{"formula": "Al8Hf3", "sg": "C2/m, no. 12", "case": "neutral Hf vacancy (V_Hf), μ_Hf at the Hf-rich limit", "xc": "ML-r2SCAN", "energy of formation [eV]": 2.37}
{"formula": "columbite-type zinc metavanadate", "case": "neutral O vacancy (Vac_O), μ_O at the O-rich limit", "xc": "ML-r2SCAN", "energy of formation [eV]": 3.11}